Learned estimates of DFT results for known or invented materials

Within ML-DFT (r2SCAN), CdGa22TcSe24S24 (space group No. 1) is found to have a density of 4.2 g/cc.
Within ML-DFT (r2SCAN), TiNbNiAu (space group No. 99) is found to have a density of 11 g/cc.
Within ML-r2SCAN0, Eu8Si7WF48 (space group No. 69) is found to have a density of 4.4 g/cc.
CeCu4P2 (space group Pnma) was studied in ML-DFT (r2SCAN), where its density equals 7.3 g/cc.
Within ML-DFT (r2SCAN), HfAuAl (space group No. 187) is found to have a density of 12 g/cc.
Within ML-DFT (r2SCAN), NiGeO3 (space group No. 14) is found to have a density of 6.0 g/cc.
Within ML-r2SCAN+D4, Sc2HgO2 (space group No. 139) is found to have a density of 6.7 g/cc.
Within ML-r2SCAN+U+rVV10, FeTiVO6 (space group No. 2) is found to have a density of 4.2 g/cc.
Within ML-DFT (r2SCAN), Sr4ZnO5 (space group No. 29) is found to have a density of 5.1 g/cc.
Within ML-r2SCAN+rVV10, CsCu2IBrCl (space group No. 11) is found to have a density of 4.8 g/cc.
Within ML-DFT (r2SCAN), HfZr3Ge4 (space group No. 123) is found to have a density of 8.0 g/cc.
Within ML-r2SCAN+rVV10, Ba3ZrSb3 (space group Cmce) is found to have a density of 5.2 g/cc.
Within ML-r2SCAN+rVV10, Sr2SiIr (space group No. 160) is found to have a density of 5.2 g/cc.
Bi2CrSbS6 (space group No. 67) was studied in ML-r2SCAN+rVV10, where its density equals 5.6 g/cc.
Within ML-DFT (r2SCAN), Cd3Se2O (space group No. 9) is found to have a density of 5.9 g/cc.
Ir2PtZn6 (space group No. 191) was studied in ML-DFT (r2SCAN), where its density equals 13 g/cc.
TaPd2Au5 (space group No. 99) was studied in ML-DFT (r2SCAN), where its density equals 17 g/cc.
Within ML-DFT (r2SCAN), Na4Cu3F10 (space group No. 139) is found to have a density of 3.9 g/cc.
Sr8AgHg7Br16 (space group No. 12) was studied in ML-r2SCAN+rVV10, where its density equals 5.0 g/cc.
Cu3MgS8 (space group R-3) was studied in ML-DFT (r2SCAN), where its density equals 3.9 g/cc.
Within ML-r2SCAN+rVV10, ScAsSe (space group No. 146) is found to have a density of 5.3 g/cc.
Ca2SiSb4 (space group No. 115) was studied in ML-r2SCAN+rVV10, where its density equals 4.9 g/cc.
Within ML-r2SCAN+rVV10, RhTh3Te2 (space group No. 12) is found to have a density of 10 g/cc.
Ge4O5Se3 (space group No. 14) was studied in ML-DFT (r2SCAN), where its density equals 3.9 g/cc.